Task: estimate the ML-HSE06 hybrid DFT result for Rb₇FeBiH₇Cl₁₈ [P1̄, triclinic].
Answer: predicted band gap 3.11 eV

Task: estimate the ML-r2SCAN+rVV10 result for platinum (110) (Fm3̄m) on an actinium dihydride (111) (Fm3̄m) substrate (remark: this method failed a lab check).
Answer: work of separation 3.78 J/m²

Task: estimate the ML-HSE06 + SOC result for AlAs0.125Sb0.875/InAs on GaSb(110) (remark: this method failed a lab check).
Answer: hole barrier from the first layer into the second 0.15 eV

Task: estimate the ML-r2SCAN+rVV10 with HSE06 band edges result for the zinc telluride (110) (F4̄3m)/bismuth selenide (0001) (R3̄m) heterointerface.
Answer: valence offset (film less substrate) 0.47 eV

Task: estimate the ML-r2SCAN meta-GGA result for K₂Na₃P₃O₁₀ [C2/c, monoclinic].
Answer: electronic permittivity 2.26

Q: What does ML-r2SCAN+rVV10 give for CeSbSeS₃ [C2/m, monoclinic]?
A: The predicted band gap is 0.00 eV.

Q: What does ML-r2SCAN+rVV10 give for Ba₂HgO₂Cl₂ [C2/m, monoclinic]?
A: The electron effective mass is 0.65 m_e.

Q: What does ML-r2SCAN with HSE06 band edges give for antisite Si on the Ta sublattice (Si(Ta)) in Ca₃Ta₆Si₄O₂₆ [P6̄2m, hexagonal] (in the growth that favours it most) (remark: further charges may be stable)?
A: The formation energy with Fermi level in mid gap is 1.25 eV.

Task: estimate the ML-r2SCAN meta-GGA result for a cobalt/SiGe (001) Schottky contact.
Answer: interface energy 1.06 J/m²

Q: What does ML-r2SCAN with HSE06's shift give for amorphous HfZrTiOx (Hf:Zr:Ti = 67:21:12) (remark: a learned potential made the glass; this method failed a lab check)?
A: The predicted Tauc gap is 4.42 eV.

Q: What does ML-r2SCAN meta-GGA give for Hf₈GeSi₇ [P1̄, triclinic] (remark: without LO-TO splitting)?
A: The highest zone-center phonon is 429 cm-1.

Task: estimate the ML-r2SCAN meta-GGA result for the dilute limit of Al doping in face-centered cubic palladium.
Answer: heat of solution from its element -2.68 eV